Approximate values: calculated results with some random noise added.

Approximate PBE0 binding energy E$_b$ (energy cost of separating the pair) for Nb$_{Hf}^{•}$ + S$_{O}^{×}$ -> (Nb$_{Hf}$–S$_{O}$)$^{•}$ for the Nb$_{Hf}$–S$_{O}$ pair in monoclinic HfO$_2$ (P2$_1$/c) (remark: a level of Nb_Hf–S_O may be missing): 0.17 eV.
For the Mg$_{Hf}$–H$_{i}$ pair in polar orthorhombic HfO$_2$ (Pca2$_1$) (remark: the host may rearrange around Mg_Hf–H_i(+1); the host may rearrange around Mg_Hf(0)), we find the approximate PBE0 binding energy E$_b$ (energy cost of separating the pair) for Mg$_{Hf}^{×}$ + H$_{i}^{•}$ -> (Mg$_{Hf}$–H$_{i}$)$^{•}$ to be 0.92 eV.
For the C$_{O}$–V$_{O}$ pair in c-In$_2$O$_3$ (remark: the host may rearrange around C_O–v_O(+4)), we find the approximate DFT-r2SCAN binding energy E$_b$ (energy cost of separating the pair) for C$_{O}^{••}$ + V$_{O}^{••}$ -> (C$_{O}$–V$_{O}$)$^{••••}$ to be -0.14 eV.
Going by approximate PBE0, the binding energy E$_b$ (energy cost of separating the pair) for N$_{O}$′ + Ti$_{Hf}$′ -> (N$_{O}$–Ti$_{Hf}$)′′ for the N$_{O}$–Ti$_{Hf}$ pair in monoclinic HfO$_2$ (P2$_1$/c) should be about -0.9 eV.
Question: For the Ca$_{Al}$–Zn$_{Al}$ pair in alpha-Al$_2$O$_3$ (R$\bar{3}$c), what is the binding energy E$_b$ (energy cost of separating the pair) for Ca$_{Al}^{×}$ + Zn$_{Al}^{×}$ -> (Ca$_{Al}$–Zn$_{Al}$)$^{×}$ in approximate PBE0? Answer: about 0.79 eV.
Density functional theory with approximate DFT-r2SCAN puts the binding energy E$_b$ (energy cost of separating the pair) for F$_{O}^{•}$ + Sc$_{Ti}$′ -> (F$_{O}$–Sc$_{Ti}$)$^{×}$ for the F$_{O}$–Sc$_{Ti}$ pair in tetragonal SrTiO$_3$ (I4/mcm) (remark: sensitive to the host's soft mode; the perfect host can distort, which the reference lacks) at about -0.1 eV.
